Estimated by a model fitted to DFT

When Fd-3m Ge(100) with a P63/mmc Mo2GaC(0001) overlayer is calculated with ML-r2SCAN+rVV10 (remark: this method failed a lab check: work of separation), the interfacial work of separation is 3.18 J m-2. When P-3m1 Pr2O2S(0001) with a P42/mmc PtS(101) overlayer is calculated with ML-r2SCAN+rVV10, the interfacial work of separation is 0.93 J m-2. We ran ML-r2SCAN+rVV10 on Fm-3m Ag(111) on I4/mmm Ca4Sb2O(001) (remark: this method failed a lab check: work of separation) and found that its interfacial work of separation is 1.01 J m-2. When Pm-3m LaSn3(111) with a P63/mmc La(0001) overlayer is calculated with ML-r2SCAN+rVV10, the interfacial work of separation is 1.92 J m-2. When P6/mmm ZrB2(10-11) on Fm-3m K2O(111) is calculated with ML-r2SCAN+rVV10 (remark: this method failed a lab check: work of separation), the interfacial work of separation is 0.56 J m-2. When P6/mmm BaAg5(10-10) with an I4/mmm Hf3Te2(001) overlayer is calculated with ML-r2SCAN+rVV10, the interfacial work of separation is 0.88 J m-2. We ran ML-r2SCAN+rVV10 on P63/mmc Os(10-11) with a Fd-3m YRh2(100) overlayer and found that its interfacial work of separation is 4.57 J m-2. When Fm-3m NaCl(100) with an I4/mmm TiAl3(001) overlayer is calculated with ML-r2SCAN+rVV10 (remark: this method failed a lab check: work of separation), the interfacial work of separation is 0.8 J m-2. When Pm-3m PdCu3(100) with a P63/mmc Zr(0001) overlayer is calculated with ML-r2SCAN+rVV10, the interfacial work of separation is 4.12 J m-2. When P63/m Nb3Se4(10-10) with a Ccce AuSn4(110) overlayer is calculated with ML-r2SCAN+rVV10, the interfacial work of separation is 1.16 J m-2. When I4/mcm Ni2B(101) with a P63/mmc Tc(0001) overlayer is calculated with ML-r2SCAN+rVV10, the interfacial work of separation is 4.89 J m-2. When I-42d CuInSe2(110) with a Fm-3m CsF(110) overlayer is calculated with ML-r2SCAN+rVV10, the interfacial work of separation is 0.66 J m-2. When Fm-3m SrSe(100) with an I4/mcm Zr2Si(101) overlayer is calculated with ML-r2SCAN+rVV10 (remark: this method failed a lab check: work of separation), the interfacial work of separation is 1.23 J m-2. We ran ML-r2SCAN+rVV10 on Pm-3m HoRh(110) with a P4132 Mo3Al2C(100) overlayer and found that its interfacial work of separation is 3.41 J m-2. We ran ML-r2SCAN+rVV10 on Fm-3m HoN(100) with a P-62m NaO(10-10) overlayer and found that its interfacial work of separation is 1.12 J m-2. We ran ML-r2SCAN+rVV10 on Pnma K2SO4(100) with a P42/mnm TaO2(100) overlayer (remark: this method failed a lab check: work of separation) and found that its interfacial work of separation is 0.62 J m-2. We ran ML-r2SCAN+rVV10 on P63/mmc BN(0001) with a Fm-3m TiC(100) overlayer (remark: this method failed a lab check: work of separation) and found that its interfacial work of separation is 0.36 J m-2. When Fd-3m ZnAl2O4(100) with an I4/mmm VNi3(001) overlayer is calculated with ML-r2SCAN+rVV10 (remark: this method failed a lab check: work of separation), the interfacial work of separation is 3.01 J m-2. We ran ML-r2SCAN+rVV10 on P63/mmc Mo2GaC(10-12) with a Fm-3m LaBi(100) overlayer and found that its interfacial work of separation is 1.86 J m-2. When Fm-3m Co2MnGe(111) with a P63/mmc NbSe2(0001) overlayer is calculated with ML-r2SCAN+rVV10, the interfacial work of separation is 2 J m-2. We ran ML-r2SCAN+rVV10 on Cmc21 Si2N2O(110) with a Pm-3m HoHg(110) overlayer (remark: this method failed a lab check: work of separation) and found that its interfacial work of separation is 2.5 J m-2. When I41md NbP(001) on F-43m AlAs(110) is calculated with ML-r2SCAN+rVV10 (remark: this method failed a lab check: work of separation), the interfacial work of separation is 2.63 J m-2. When C2/c ZrMo2O8(11-1) with a P63/mmc VP(10-10) overlayer is calculated with ML-r2SCAN+rVV10 (remark: this method failed a lab check: work of separation), the interfacial work of separation is 0.94 J m-2. When Ti(0001) on Si-ended La2SiO5(010) (X1 oxyorthosilicate structure) is calculated with ML-r2SCAN+rVV10 (remark: this method failed a lab check: a work of adhesion's change between two substrates), the interfacial work of separation is 1.72 J m-2. We ran ML-r2SCAN+rVV10 on F-43m ZnSe(110) with a Fm-3m HfO2(110) overlayer and found that its interfacial work of separation is 0.76 J m-2. We ran ML-r2SCAN+rVV10 on Pm-3m HfIr3(111) with a Fm-3m Ag(100) overlayer and found that its interfacial work of separation is 3.04 J m-2. When Im-3m V(111) with a P63/mmc Ti2AlC(0001) overlayer is calculated with ML-r2SCAN+rVV10, the interfacial work of separation is 4.04 J m-2. We ran ML-r2SCAN+rVV10 on Ag(001) on KBr(110) (rock salt structure) (remark: this method failed a lab check: a work of adhesion's change between two substrates) and found that its interfacial work of separation is 0.43 J m-2. We ran ML-r2SCAN+rVV10 on Amm2 BaTiO3(100) with a Cmcm NiB(110) overlayer (remark: this method failed a lab check: work of separation) and found that its interfacial work of separation is 1.71 J m-2. When a Be(0001)/Ca-terminated orthorhombic perovskite-structured CaZrO3(010) stack is calculated with ML-r2SCAN+rVV10 (remark: this method failed a lab check: a work of adhesion's change between two substrates), the interfacial work of separation is 1.31 J m-2. We ran ML-r2SCAN+rVV10 on Pnma Li3PO4(100) with a P21/m Pt6Si5(001) overlayer (remark: this method failed a lab check: work of separation) and found that its interfacial work of separation is 0.57 J m-2. When P4/mmm FeNi(001) with an I4/mcm Cr5B3(112) overlayer is calculated with ML-r2SCAN+rVV10, the interfacial work of separation is 5.33 J m-2.